Estimates from a network trained on simulations for known or invented materials (not calculations)

crystal & space group & functional & elastic stiffness constant C11 [GPa] \\
\hline
Ti5Pd3O & P6_3/mcm, No. 193 & ML-r²SCAN & 263 \\